Estimates from a network trained on simulations (not simulated directly)

MgCdGe2P4 in I-4 / ML-r2SCAN / bulk modulus B0: 73 GPa
Pd4Pt2Au in C2/m / ML-r2SCAN / bulk modulus B0: 199 GPa
CuInP2Se6 in P1 / ML-r2SCAN / bulk modulus B0: 23 GPa
V2Mo10N13 in Pmma / ML-r2SCAN / bulk modulus B0: 345 GPa
As20Se3 in Pc / ML-r²SCAN+rVV10 / bulk modulus B0: 27 GPa
La5Li4Ir in P4/mmm / ML-r2SCAN / bulk modulus B0: 28 GPa
La3Mg2Zn3Cs in Amm2 / ML-r2SCAN / bulk modulus B0: 27 GPa
Sr2AlZn5Si4 in R3m / ML-r2SCAN / bulk modulus B0: 68 GPa